Surrogate-model predictions

alpha-SnO (P4/nmm), pair made of a Sc-for-Sn substitution and a Zr-for-Sn substitution by surrogate hybrid DFT (HSE06) -> association energy (Sc_Sn′ + Zr_Sn× ⇌ (Sc_Sn–Zr_Sn)′, energy cost of separating the pair) 0.04 eV
hexagonal GaN, pair made of a Zn-for-Ga substitution and a Mn interstitial by ML-estimated hybrid DFT (HSE06) -> association energy (neutral defects, energy cost of separating the pair) 2.99 eV